Cu2Ni2Mn intermetallic [C2/m] was studied in ML-r2SCAN meta-GGA, where its interband ε2 at 0.75 eV equals 28.6.
Sr2Rh3 [Immm] was studied in ML-r2SCAN meta-GGA, where its interband ε2 at 0.75 eV equals 26.6.
lanthanum zinc germanide (La2Zn3Ge4) [Cmce] was studied in ML-r2SCAN meta-GGA, where its interband ε2 at 0.75 eV equals 45.3.
Within ML-r2SCAN meta-GGA, Pd4Ir2Nb6Tm3Y3 [P-62m] is found to have an interband ε2 at 0.75 eV of 53.
Within ML-r2SCAN meta-GGA, Ca2YCu intermetallic [P4mm] is found to have an interband ε2 at 0.75 eV of 46.6.
Within ML-r2SCAN meta-GGA, SrMg3Zn4Sb3Rh4 [Pmmm] is found to have an interband ε2 at 0.75 eV of 27.4.
YS4Ge2 [P42/mnm] was studied in ML-r2SCAN meta-GGA, where its interband ε2 at 0.75 eV equals 2.61.
Y2CaTa intermetallic [Pbca] was studied in ML-r2SCAN meta-GGA, where its interband ε2 at 0.75 eV equals 45.5.
Within ML-r2SCAN meta-GGA, La2Al7 [R-3m] is found to have an interband ε2 at 0.75 eV of 74.
Within ML-r2SCAN meta-GGA, La2PAl2 [C2/m] is found to have an interband ε2 at 0.75 eV of 28.1.
La5Ni5Pt2 [C2/m] was studied in ML-r2SCAN meta-GGA, where its interband ε2 at 0.75 eV equals 43.9.
Within ML-r2SCAN meta-GGA, Nb3B2Pt4S12 [Imm2] is found to have an interband ε2 at 0.75 eV of 8.1.
Hf2Ga8Co intermetallic [P4/mmm] was studied in ML-r2SCAN meta-GGA, where its interband ε2 at 0.75 eV equals 55.
InRhHgSn [F-43m] was studied in ML-r2SCAN meta-GGA, where its interband ε2 at 0.75 eV equals 31.4.
Within ML-r2SCAN meta-GGA, Be4Co3Pt3Au2 intermetallic [P2/m] is found to have an interband ε2 at 0.75 eV of 51.1.
Within ML-r2SCAN meta-GGA, lithium gallium germanide (Li5GaGe) [P4/mmm] is found to have an interband ε2 at 0.75 eV of 13.3.
Within ML-r2SCAN meta-GGA, Sr5Bi2Zn5 intermetallic [C2/m] is found to have an interband ε2 at 0.75 eV of 24.7.
Tb2TaMnSn2 [P-4m2] was studied in ML-r2SCAN meta-GGA, where its interband ε2 at 0.75 eV equals 24.7.
BiInCo2Rh [Imm2] was studied in ML-r2SCAN meta-GGA, where its interband ε2 at 0.75 eV equals 41.1.
AlPd5Au2 intermetallic [I4/mmm] was studied in ML-r2SCAN meta-GGA, where its interband ε2 at 0.75 eV equals 59.
TiHfSbP [P-6m2] was studied in ML-r2SCAN meta-GGA, where its interband ε2 at 0.75 eV equals 43.3.
Within ML-r2SCAN meta-GGA, ScNbSn [I4/mmm] is found to have an interband ε2 at 0.75 eV of 36.2.
yttrium scandium telluride (YSc2Te4) [C2/m] was studied in ML-r2SCAN+rVV10, where its interband ε2 at 0.75 eV equals 5.04.
Within ML-r2SCAN meta-GGA, Ca5CePd6 intermetallic [I4/m] is found to have an interband ε2 at 0.75 eV of 50.4.